ML-r²SCAN predicts that TiGd2Ge2 (P4/mbm) has a magnetisation μ0M of 1.463 T. ML-r²SCAN predicts that AlLa3Pd4 (Pmm2) has a reflectivity at the dip wavelength of 42.0 %. ML-r²SCAN predicts that MgAsO3H (P21/c) has a vibrational Helmholtz free energy at 100 K of 107.9 meV atom⁻¹. ML-r2SCAN with HSE06 band edges predicts that the Hg(Te) defect in Be2HgTe3 (Fdd2) (in the growth that favours it most) (remark: further charges may be stable) has an energy of formation for net charge +2 with the electron chemical potential at the VBM of 0.87 eV. ML-r²SCAN predicts that Sn2Cu3Zr9La6O34 (R3) has a highest polar LO phonon frequency of 741 1/cm. ML-r²SCAN predicts that SbNb4S8 (P321) has a DOS at EF of 0.300 per eV per atom. ML-r²SCAN gives Mo2HfSr5O10 (Pm) a cohesive energy Ec of 5.96 eV atom⁻¹. ML-r²SCAN predicts that CaAlGa2Mo (P3m1) has a reflectance (λ = 450 nm) of 47.0 %. ML-r2SCAN shifted to the HSE06 gap predicts that NaTlTeF6 (P312) has a refractive index at 589 nm for light polarized along c of 1.63. ML-r²SCAN gives Pt14Pd7Ga6Sr9 (P4/mmm) a DOS at EF of 0.285 per eV per atom. ML-r²SCAN gives Pd3RuSc2Si3 (Amm2) a second-order elastic constant C66 of 92.7 GPa. ML-r²SCAN gives CoLa2SrS5 (I4/mcm) an E(VB) − E(VB−1) in the spin channel of the valence-band maximum of 0.031 eV. ML-r²SCAN predicts that W12Pd15Zr3Hf (P4/mmm) has a σ_abs/V for a small spherical nanoparticle in water at λ = 400–700 nm of 12.0 μm²/μm³. ML-r2SCAN+U predicts that MnSr3O4 (C2/m) has a zero-point vibrational energy (ZPVE) of 43.3 meV atom⁻¹. ML-r2SCAN+rVV10 gives Rb2Se2 (P63/mmc) an E-modulus of 18.6 GPa. ML-r2SCAN+rVV10 gives HfY2K2Se6 (C2/m) a me* along c of 1.23 m_e.